crystal, functional, remark, estimated gap with tail states [eV]
amorphous Mg₁₅.₇Si₁₅.₇Ti₃.₉Y₃.₉O₆₀.₈, ML-r2SCAN, a learned potential made the glass, 3.42
amorphous Si₁₆.₂Sc₁₀.₇Al₉.₉O₆₃.₂, ML-r2SCAN, a learned potential made the glass, 4.28
amorphous La58Si35Y7 oxide, ML-r2SCAN, a learned potential made the glass, 4.38
amorphous Ta₁₈.₅Al₆.₆Si₆.₃O₆₈.₇, ML-r2SCAN, a learned potential made the glass, 3.71